Calculated results with some random noise added

Crystal, System, Functional, Result
α-quartz SiO2, F at an O site beside Al substituting for Si, approximate HSE06, 0/-2 level relative to the VBM 6.66 eV
polar orthorhombic HfO2, complex of substitutional lanthanum on the hafnium sublattice and tantalum at a hafnium site, approximate HSE06, ε(-1/-3) above the valence band maximum 5.8 eV